Machine-learning estimates

KNaCeCd₂Te₉ (P4, tetragonal) / ML-r²SCAN+rVV10 / hole effective mass: 1.19 m_0
CsB₃S₅ (P2₁2₁2₁, orthorhombic) / ML-DFT-r2SCAN / hole effective mass: 5.8 m_0
AgMo2F11 (Ima2) / ML-DFT-r2SCAN / hole effective mass: 9.8 m_0
NaSc₄Au₂C₂Cl₇ (Pc, monoclinic) / ML-r²SCAN+rVV10 / hole effective mass: 1.60 m_0